crystalline Zr₃TaN₄/Al₂O₃, with 2 interfacial O atoms per nm² / ML-r2SCAN (remark: a learned potential made the glass; this method failed a lab check) / EWF 4.13 eV